Estimates, from a fitted model

Columns: ML-estimated a-axis lattice constant [angstroms]; ML-estimated volume per atom [Å³ per atom]; ML-estimated shear modulus μ [GPa]; ML-estimated Debye temperature [kelvin]
HoZn₂.₅RhAu₂.₅ [P4/mmm] is 6.012 17.1 40.1 230
PrB₃Fe [I4mm] is 4.508 11.5 113 560
Sr₆GaP₅ [P6₃/mcm] is 9.25 28 26.6 280
GdZn₃Mn₄O₁₂ [Im-3] is 8.16 10.0 94 560
LuZn₁₂Ru₄ [Im-3] is 8.07 14.9 59 340
AlZnSbO [P4/nmm] is 3.947 18.2 26.8 270
PrPt3 [Pm-3m] is 4.125 17.7 65 240
BaPtBr₆ [R-3m] is 9.80 31 8.4 130
Li₂CuS [R-3m] is 4.110 14.1 35.2 440
Cd(DyTe2)2 [I-4] is 11.41 33 16.5 160
Li₂ScSi [Fm-3m] is 6.63 15.7 42.8 540
DyInCl [P-62m] is 5.443 26 24.4 210
Gd2NO2 [I4/mmm] is 4.146 14.8 68 380
Tm₀.₀₉₅₄Ti₀.₈₅₈₆Cr₁.₉₁₁V₀.₁₃₅ [Fd-3m] is 8.75 14.0 68 470
RbCrF₆ [R-3] is 7.10 15.5 7.9 200
TlFeC₃S₄N [P2₁3] is 10.38 22 9.0 190
SrP₃Se₈ [P4₂/m] is 9.01 27 10.7 170
Na₂FeAlF₇ [P3₁21] is 7.97 12.2 31.7 450
Cl9K3Pd2 [P63/m] is 8.90 26 7.3 180
Tb₂Ga₃Ni [P6/mmm] is 6.169 19.3 51 310
NaSr₄As₃ [R-3m] is 6.92 30 23.9 240
AlC₆ [P6₃/mmc] is 3.402 9.4 104 690
YbPt₂Si₂ [I4/mmm] is 4.147 16.8 43.3 230
InIr₃ [I4/mmm] is 4.031 15.4 86 230
TiNbSi [P4/nmm] is 4.491 16.0 95 480
GdSbO₄ [Fm-3m] is 7.07 13.1 66 410
Ba3SrP2O9 [P63/m] is 6.72 15.5 37.7 370
Tb₀.₉₇Ho₀.₀₃SnAu [P6₃mc] is 4.768 23 45.4 260
ZrFeRh₂ [F-43m] is 5.376 15.2 63 310
Nd₀.₄₈Tm₀.₅₂ [R-3m] is 3.630 32 21.7 170
ordered Ba₀.₅Ca₀.₅F₂ [I4₁/amd] is 5.439 16.5 30.5 350
YbPdP [P-62m] is 6.80 17.3 42.4 230